VSeCo in Imma, (010) surface by ML-DFT-r2SCAN => ΔE_H<sub>2</sub>O* (r2SCAN) -0.62 eV
Ge<sub>3</sub>AsSe (013) surface in Pnma by ML-RPBE => energy of oxygen adsorption with the revised Perdew–Burke–Ernzerhof (RPBE) functional 0.33 eV
copper cobalt selenide CuCo<sub>2</sub>Se<sub>4</sub> in Fd-3m, (111) facet by ML-RPBE => RPBE E<sub>ad</sub>(CO) -1.18 eV
FeNi in P4/mmm, (101) surface by ML-RPBE => energy of sulfur adsorption with the revised Perdew–Burke–Ernzerhof (RPBE) functional -1.77 eV
gold sulfide Au<sub>7</sub>S<sub>10</sub> in I-4, (110) facet by ML-RPBE => energy of nitrogen adsorption with the revised Perdew–Burke–Ernzerhof (RPBE) functional 1.44 eV
thorium titanium carbide Th<sub>3</sub>TiC<sub>4</sub> in R-3m, (01-12) facet by an ML model of the study of adsorption in HSE06+D4 (starting from r²SCAN's structures) => OH adsorption energy (HSE06+D4) -1.64 eV
copper platinum zirconium oxide Cu<sub>2</sub>PtZrO<sub>5</sub> in C2, (20-1) facet by ML-RPBE => energy of carbon adsorption with the revised Perdew–Burke–Ernzerhof (RPBE) functional 3.23 eV
uranium protactinium niobium sulfide U<sub>3</sub>PaNb<sub>4</sub>S<sub>14</sub> in Cmcm, (001) facet by ML-RPBE => energy of hydrogen adsorption with the revised Perdew–Burke–Ernzerhof (RPBE) functional -0.18 eV
ZnGeP<sub>2</sub> (110) surface in I-42d by ML-RPBE => RPBE E<sub>ad</sub>(OH) -0.04 eV
ErRu₂Ge₂ (erbium ruthenium germanide) in I4/mmm, (001) surface by an ML model of the study of adsorption in HSE06+D4 (starting from r²SCAN's structures) => adsorption energy of sulfur from HSE06 with the D4 dispersion correction -1.71 eV
cadmium indium telluride Cd<sub>2</sub>In<sub>2</sub>Te<sub>5</sub> in Cc, (110) facet by ML-DFT-r2SCAN => r²SCAN adsorption energy of S 0.30 eV
LiHoCdP₂ (lithium holmium cadmium phosphide) in Pnma, (013) surface by ML-RPBE => energy of oxygen adsorption with the revised Perdew–Burke–Ernzerhof (RPBE) functional -0.16 eV